Approximate values from a learned model for possibly hypothetical materials:

Crystal & Space group & Case & Theory & Remark & (0/+) donor level below the conduction band [eV] \\
\hline
AlCdSbSe & R3m, No. 160 & Al(Cd) & ML-HSE06 & further charges may be stable & 0.00 \\